# Learned estimates of DFT results for known or invented materials

When Rb3MoO5 [P-3m1] is calculated with ML-r2SCAN+U, the B0 is 25.5 GPa.
When Au2IrO3 [P6/mmm] is calculated with ML-DFT (PBEsol), the B0 is 166 GPa.
We ran ML-r2SCAN meta-GGA on Sr2ZnGa [Fm-3m] and found that its B0 is 30.9 GPa.
We ran ML-r2SCAN meta-GGA on U2Mn6Ni [Fm-3m] and found that its B0 is 79 GPa.
When PdWN2 [P6_3/mmc] is calculated with ML-r2SCAN meta-GGA, the B0 is 297 GPa.
We ran ML-r2SCAN+rVV10 on Mn3O2F2 [Pbcn] and found that its B0 is 121 GPa.
When BaNiCoCr2 [I-4m2] is calculated with ML-r2SCAN meta-GGA, the B0 is 52 GPa.
We ran ML-r2SCAN+U on Ag2Mn3O8 [C2/m] and found that its B0 is 137 GPa.
We ran ML-r2SCAN meta-GGA on Sr3Au8 [C2/m] and found that its B0 is 65 GPa.
We ran ML-r2SCAN+U on MgNiZrO4 [C2] and found that its B0 is 155 GPa.
We ran ML-r2SCAN meta-GGA on Y4SnGeN [Cmcm] and found that its B0 is 80 GPa.
When Ti2Ni2AlSn [I-42d] is calculated with ML-r2SCAN meta-GGA, the B0 is 139 GPa.
When NbNi2Cu [Pmmn] is calculated with ML-r2SCAN meta-GGA, the B0 is 214 GPa.
When AgCuAl2S4 [Pc] is calculated with ML-r2SCAN meta-GGA, the B0 is 78 GPa.
When As2OS2 [P4/nmm] is calculated with ML-r2SCAN meta-GGA, the B0 is 56 GPa.
When TaCrGe [P-62m] is calculated with ML-r2SCAN meta-GGA, the B0 is 172 GPa.